Estimates for ideal, clean interfaces

Within ML-estimated r2SCAN+rVV10, a film of B2 HoHg(110) on MAX-phase V<sub>2</sub>GaC(10-10) is found to have an ideal work of separation of 2.05 J/m².
Ru(0001) on TaN-ended Ta2N(11−21) (ε-Fe2N structure) was studied in ML-estimated r2SCAN+rVV10 (remark: this method has passed no lab check, and failed one on pairs that react), where its ideal work of separation equals 5.06 J/m².